Estimates, from a fitted model

ML-estimated fundamental band gap [eV]
I4K2Pt 1.40
CsK3HgS4HO0.5 2.29
Br3RbSn 2.20
Mg0.4Ni0.6F2 6.22
Si4Te5 1.49
CdSe0.98S0.02 1.73
Mn0.2Zn0.802Sb0.028Te0.97 2.15
Ag2Se3Zr 0.93
B6H4Ir3PbS10 2.11
AgClSeCH4N2 3.71
Se4SnSrZn 2.13
GeLa3RbS7 2.98
MgSe3 1.62
F6Li2Si 11.89
Bi5S8Tl 0.90
Ba2PbO3.95S0.05 1.51